Estimated by a model fitted to DFT

* CaMg2As2(0001) (P-3m1)/CaAgAs(10-10) (P-62m): ML-estimated r2SCAN+rVV10 work of separation per unit area 1.4 J/m²
* Im-3m Ta(110) on Pm-3n Nb3Ge(100): ML-estimated r2SCAN+rVV10 work of separation per unit area 4.3 J/m²
* tungsten carbide (11-20) (P-6m2)/rubidium germanium iodide (110) (Pm-3m): ML-estimated r2SCAN+rVV10 (remark: this method failed a lab check: work of separation) work of separation per unit area 1.2 J/m²
* P63/mmc NiSb(10-11) on P42/mnm CoGa3(001): ML-estimated r2SCAN+rVV10 work of separation per unit area 2.6 J/m²
* iridium oxide (100) (P4_2/mnm)/zinc metasilicate (110) (C2/c): ML-estimated r2SCAN+rVV10 (remark: this method failed a lab check: work of separation) work of separation per unit area 1.6 J/m²
* indium(101) (I4/mmm)/barium hexafluorosilicate (11-20) (R-3m): ML-estimated r2SCAN+rVV10 (remark: this method failed a lab check: work of separation) work of separation per unit area 0.3 J/m²
* rhodium(110) (Fm-3m)/RuAl2(111) (Fddd): ML-estimated r2SCAN+rVV10 (remark: this method failed a lab check: work of separation) work of separation per unit area 4.8 J/m²
* zinc tin arsenide (110) (I-42d)/KPrS2(10-14) (R-3m): ML-estimated r2SCAN+rVV10 work of separation per unit area 0.5 J/m²
* ThRh3(110) (Pm-3m)/MnPd(001) (P4/mmm): ML-estimated r2SCAN+rVV10 work of separation per unit area 4.6 J/m²
* dinickel boride (110) (I4/mcm)/lithium cyanamide (100) (I4/mmm): ML-estimated r2SCAN+rVV10 (remark: this method failed a lab check: work of separation) work of separation per unit area 1.1 J/m²
* P-3m1 TiTe2(0001) on Pm-3m Ni3Si(111): ML-estimated r2SCAN+rVV10 work of separation per unit area 1.2 J/m²
* P63/mmc Cd(10-10) on Fm-3m Ir(111): ML-estimated r2SCAN+rVV10 work of separation per unit area 3 J/m²
* TaNi2(110) (I4/mmm)/nickel antimonide (10-10) (P6_3/mmc): ML-estimated r2SCAN+rVV10 work of separation per unit area 2.8 J/m²
* P21212 Pd7Se4(110) on Pbcm TlF(001): ML-estimated r2SCAN+rVV10 (remark: this method failed a lab check: work of separation) work of separation per unit area 0.7 J/m²
* anti-CdI2-structured diniobium carbide (01−11)/palladium(111) interface: ML-estimated r2SCAN+rVV10 (remark: this method has passed no lab check, and failed one on pairs that react) interface separation energy 4.3 J/m²
* I4/mmm ZrAl3(001) on Fm-3m TaC(100): ML-estimated r2SCAN+rVV10 work of separation per unit area 2.1 J/m²
* FeCo(110) (Pm-3m)/copper germanium selenide (010) (Cc): ML-estimated r2SCAN+rVV10 (remark: this method failed a lab check: work of separation) work of separation per unit area 2.3 J/m²
* Mo2GaC(0001) (P6_3/mmc)/Ti6O(10-10) (P-31c): ML-estimated r2SCAN+rVV10 work of separation per unit area 4.7 J/m²
* gallium(001) (Cmce)/osmium diphosphide (010) (Pnnm): ML-estimated r2SCAN+rVV10 (remark: this method failed a lab check: work of separation) work of separation per unit area 1.8 J/m²
* C2/c GdNbO4(010) on P63mc CdSe(11-20): ML-estimated r2SCAN+rVV10 work of separation per unit area 0.5 J/m²
* cobalt(100) (Fm-3m)/HoRh(111) (Pm-3m): ML-estimated r2SCAN+rVV10 work of separation per unit area 3.4 J/m²
* Cmcm CaAg(010) on Pm-3m YZn(110): ML-estimated r2SCAN+rVV10 work of separation per unit area 1.5 J/m²
* titanium trialuminide (001) (I4/mmm)/gallium nitride (110) (F-43m): ML-estimated r2SCAN+rVV10 (remark: this method failed a lab check: work of separation) work of separation per unit area 2.5 J/m²
* dihafnium sulfide (10-10) (P6_3/mmc)/lead iodide (0001) (P6_3mc) [4H polytype]: ML-estimated r2SCAN+rVV10 (remark: this method failed a lab check: work of separation) work of separation per unit area 0.8 J/m²
* dihafnium sulfide (10-12) (P6_3/mmc)/hafnium carbide (100) (Fm-3m): ML-estimated r2SCAN+rVV10 work of separation per unit area 3.2 J/m²
* indium phosphide (111)A (F-43m)/RbSmS2(0001) (R-3m): ML-estimated r2SCAN+rVV10 work of separation per unit area 0.3 J/m²
* LuPd(110) (Pm-3m)/ZrGeTe4(010) (Cmc2_1): ML-estimated r2SCAN+rVV10 (remark: this method failed a lab check: work of separation) work of separation per unit area 1.3 J/m²
* Cu3Al(021) (Pmmn)/dimolybdenum nitride (001) (I4_1/amd): ML-estimated r2SCAN+rVV10 work of separation per unit area 2.9 J/m²
* V6Si5(011) (Ibam)/dimolybdenum boride (101) (I4/mcm): ML-estimated r2SCAN+rVV10 work of separation per unit area 4.7 J/m²
* Pm-3m VTc(100) on Fm-3m PbS(110): ML-estimated r2SCAN+rVV10 (remark: this method failed a lab check: work of separation) work of separation per unit area 2.8 J/m²
* CoPt(001) (P4/mmm)/SrGa4O7(110) (C2/c): ML-estimated r2SCAN+rVV10 (remark: this method failed a lab check: work of separation) work of separation per unit area 1.8 J/m²
* magnesium antimonate (001) (P4_2/mnm)/AgScO2(01-12) (R-3m): ML-estimated r2SCAN+rVV10 work of separation per unit area 1.8 J/m²